crystal & functional & conduction band discontinuity ΔE$_c$ (positive if higher in the film) [eV] \\
\hline
rhombohedral ZnSnF$_6$(01$\bar{1}$2) deposited on rhombohedral LaAlO$_3$(11$\bar{2}$0) & ML-r²SCAN+rVV10 with HSE06 band edges & -1.7 \\
P-3m1 Pd3P2S8(0001) on P63/mmc MoTe2(0001), fit 2 & ML-r²SCAN+rVV10 with HSE06 band edges & -0.4 \\